Estimates, from a fitted model

For each compound: ML-estimated lattice parameter a [Å]; ML-estimated linear thermal expansivity [10⁻⁶ K⁻¹]; ML-estimated Debye temperature [K]; ML-estimated heat conductivity [W m⁻¹ K⁻¹]; ML-estimated volume per atom V₀ [Å³]
PdGaSr (#216) = 7.17, 17.2, 216, 25.6, 22.8
Pr3Ni29Si4B10 (P4/nmm) = 10.35, 10.7, 427, 14.6, 11.00
K6SnSO8 (I41/amd) = 9.66, 26.9, 324, 1.34, 17.20
YbAg3.3Ge0.7 (#139) = 5.981, 18.4, 190, 21.5, 19.13
InRb6NaO6 (#166) = 8.99, 25.0, 224, 0.81, 20.9
Pt2NiY (#225) = 4.277, 11.5, 278, 22.3, 16.30
Bi3Mn4O15Cl (#149) = 7.54, 10.9, 329, 1.67, 13.01
SiCrSeO6 (#163) = 5.112, 8.4, 541, 5.7, 11.50